Formula & Space group & Case & Functional & Remark & Result \\
\hline
largely disordered Pb$_{3}$Ru gate on a-Al$_{2}$O$_{3}$ & - & - & ML-r2SCAN & a learned potential made the glass & work per unit area to separate the interface without relaxation 0.30 J/m² \\
KDyMg3Te5 & Pnma & - & ML-HSEsol & - & formation enthalpy -1.22 eV atom⁻¹ \\
BaI$_{2}$·H$_{2}$O & Pnma & - & ML-r2SCAN & - & static dielectric constant ε$_{0}$ 9.1 \\
Ta$_{5}$Sb$_{4}$ on a BeTe(110) substrate & - & - & ML-r2SCAN & - & interfacial energy per unit area (γ$_{int}$) 1.07 J/m² \\
RbNdTe2(10-14) & R-3m & from the bulk band edges & ML-HSE06 & 4f levels left out & VBM depth below vacuum 4.80 eV \\
HfVO$_{4}$ & I4$_{1}$/a & - & ML-r2SCAN+U & without LO-TO splitting & top zone-centre optical mode 793 cm-1 \\
TlBO$_{2}$ & P4$_{1}$ & boron–oxygen anti-site defect pair, charge: 0 & ML-r2SCAN & - & E$_{f}$ (close antisite pair) 8.28 eV \\
Sb(0001) on a rock salt-structured BaO(110) substrate & - & - & ML-r2SCAN+rVV10 & this method failed a lab check & work of interfacial separation per unit area 0.78 J/m² \\